Estimates from a network trained on simulations for known or invented materials (not calculations)

Q: What does ML-DFT-r2SCAN give for a-ZrNbSi (atomic ratio Zr:Nb:Si = 68:17:15) (remark: a learned potential made the glass; the modulus is about 15% above a fully relaxed glass's)?
A: The Young's modulus is 94 GPa.

Q: What does ML-r²SCAN+rVV10 give for melt-quenched amorphous Hf–Si–Ti–O–N (23.5 at.% Hf, 10 at.% Si, 5 at.% Ti, 30.8 at.% O and 30.8 at.% N) (remark: a learned potential made the glass)?
A: The Young's modulus is 158 GPa.